# Properties predicted by machine learning for known or invented materials

ML-r2SCAN+rVV10 run on CoSi₂(111)/AlF₃(0001) (remark: this method failed a lab check) finished: ideal work of separation = 0.67 J m⁻²
ML-r2SCAN+rVV10 run on fcc Co(100)/BiInO₃(110) (remark: this method failed a lab check) finished: ideal work of separation = 1.59 J m⁻²
ML-r2SCAN+rVV10 run on SrY₂O₄(100)/WSi₂(001) (remark: this method failed a lab check) finished: ideal work of separation = 1.19 J m⁻²
ML-r2SCAN+rVV10 run on fcc Co(110)/Ge(100), fit 2 (remark: this method failed a lab check) finished: ideal work of separation = 3.12 J m⁻²
ML-r2SCAN+rVV10 run on RbTmS₂(101̄4)/CuInSe₂(110) (remark: this method failed a lab check) finished: ideal work of separation = 0.58 J m⁻²
ML-r2SCAN+rVV10 run on P4/nmm PaAs2(001) on P4/nmm BaHfN2(001) (remark: this method failed a lab check) finished: ideal work of separation = 0.67 J m⁻²
ML-r2SCAN+rVV10 run on TlAsS₂(001)/BAs(110) (remark: this method failed a lab check) finished: ideal work of separation = 0.62 J m⁻²
ML-r2SCAN+rVV10 run on I41/amd Sn(100) on P4/mmm Ba2Nb5O9(001) (remark: this method failed a lab check) finished: ideal work of separation = 0.96 J m⁻²
ML-r2SCAN+rVV10 run on PtP₂(100)/Ag(100) (remark: this method failed a lab check) finished: ideal work of separation = 1.94 J m⁻²
ML-r2SCAN+rVV10 run on Hf₃Ge₂(100)/SrO₂(001) (remark: this method failed a lab check) finished: ideal work of separation = 6.34 J m⁻²
ML-r2SCAN+rVV10 run on P4/mmm K2PdCl4(100) on I-42d AgInS2(101) (remark: this method failed a lab check) finished: ideal work of separation = 0.22 J m⁻²
ML-r2SCAN+rVV10 run on Mg₂NF(101)/Cu₂HgSiTe₄(110) (remark: this method failed a lab check) finished: ideal work of separation = 0.67 J m⁻²
ML-r2SCAN+rVV10 run on TbHg(100)/BeAl₂S₄(100) (I4̄) (remark: this method failed a lab check) finished: ideal work of separation = 2.02 J m⁻²
ML-r2SCAN+rVV10 run on Os(0001)/NaHF₂(011̄2) (remark: this method failed a lab check) finished: ideal work of separation = 0.38 J m⁻²
ML-r2SCAN+rVV10 run on Lu₂WO₆(001)/BaNb₄O₆(001) (remark: this method failed a lab check) finished: ideal work of separation = 2.11 J m⁻²
ML-r2SCAN+rVV10 run on Ag₂BaGeS₄(100)/Nb₃B₄(001) (remark: this method failed a lab check) finished: ideal work of separation = 2.46 J m⁻²
ML-r2SCAN+rVV10 run on Cmc21 Si2N2O(110) on F-43m GaP(111)B (remark: this method failed a lab check) finished: ideal work of separation = 1.68 J m⁻²
ML-r2SCAN+rVV10 run on TaIrTe₄(001)/Ru(0001) (remark: this method failed a lab check) finished: ideal work of separation = 1.63 J m⁻²
ML-r2SCAN+rVV10 run on SrBi₂Ta₂O₉(100)/Cu₃Ge(001) (remark: this method failed a lab check) finished: ideal work of separation = 1.24 J m⁻²
ML-r2SCAN+rVV10 run on ThCl₄(101)/TiAl₃(001), fit 2 (remark: this method failed a lab check) finished: ideal work of separation = 0.77 J m⁻²
ML-r2SCAN+rVV10 run on SiO₂(001) (P4₁2₁2)/Te(101̄0) (remark: this method failed a lab check) finished: ideal work of separation = 0.83 J m⁻²
ML-r2SCAN+rVV10 run on CaNb₂O₆(010)/RbF(100) (remark: this method failed a lab check) finished: ideal work of separation = 0.69 J m⁻²
ML-r2SCAN+rVV10 run on Fm-3m VN(100) on P42/nmc Nb4O5(101) (remark: this method failed a lab check) finished: ideal work of separation = 2.68 J m⁻²
ML-r2SCAN+rVV10 run on Nb(110)/BaTe₂(112) (remark: this method failed a lab check) finished: ideal work of separation = 2.17 J m⁻²